Surrogate-model predictions

## orthorhombic Mo₂C (111)/pyrochlore Gd₂Ti₂O₇ (110) stack
ML-predicted r²SCAN+rVV10 results
remark: this method failed a lab check: work of separation
interfacial work of separation: 1.7 J/m^2

## bcc Ta (111)/pyrite-type PdSb₂ (111) stack
ML-predicted r²SCAN+rVV10 results
interfacial work of separation: 4.4 J/m^2

## B2 HoMg (100)/orthorhombic PtGe₂ (110) stack
ML-predicted r²SCAN+rVV10 results
interfacial work of separation: 3.1 J/m^2

## tetragonal Ni₃P (110)/rutile RuO₂ (100) stack
ML-predicted r²SCAN+rVV10 results
interfacial work of separation: 1.7 J/m^2

## Pca21 ZrO2(100) on Pnma Sr3GeO(010)
ML-predicted r²SCAN+rVV10 results
interfacial work of separation: 1.7 J/m^2

## cubic BaO (100)/tetragonal Cu₂CdSiTe₄ (001) stack
ML-predicted r²SCAN+rVV10 results
interfacial work of separation: 0.6 J/m^2

## WC-type MoP (101̄1)/cubic CoSi₂ (111) stack
ML-predicted r²SCAN+rVV10 results
interfacial work of separation: 3.1 J/m^2

## cubic ZnSe (110)/cubic K₂O (111) stack
ML-predicted r²SCAN+rVV10 results
interfacial work of separation: 0.2 J/m^2

## delafossite PtCoO₂ (0001)/WC-type ZrTe (101̄1) stack
ML-predicted r²SCAN+rVV10 results
interfacial work of separation: 4.8 J/m^2

## orthorhombic Fe₃C (010)/413 MAX phase AlTi₄N₃ (0001) stack
ML-predicted r²SCAN+rVV10 results
interfacial work of separation: 5 J/m^2

## Zr (0001) bonded to MgTiO₃ (0001)
ML-predicted r²SCAN+rVV10 results
remark: this method failed a lab check: a work of adhesion's change between two substrates
interfacial work of separation: 1.9 J/m^2

## Fd-3m YNi2(111) on Fm-3m Mg2Si(111)
ML-predicted r²SCAN+rVV10 results
remark: this method failed a lab check: work of separation
interfacial work of separation: 2.6 J/m^2